Machine-learning estimates, not calculations

formula; theory; remark; W_sep [J/m^2]
Pnma TiB(001) on I-42d MgSiAs2(001); ML-predicted r2SCAN+rVV10; this method failed a lab check: work of separation; 2.85
Ti2AlN (0001)/BeF2 (10-10); ML-predicted r2SCAN+rVV10; this method failed a lab check: work of separation; 1.46
ZrTe2 (0001)/MgO2H2 (0001); ML-predicted r2SCAN+rVV10; this method failed a lab check: work of separation; 0.25
rhombohedral CuAlO2 (01-12)/SrN6 (011); ML-predicted r2SCAN+rVV10; -; 0.67